1. Ca3BiO3Cl3 in Pnma, (110) surface, from the bulk band edges: ML-r2SCAN ionization potential 6.8 eV
2. C20H16Br2CuN8O8 in P-1: ML-r2SCAN+rVV10 ΔEf -0.2 eV/atom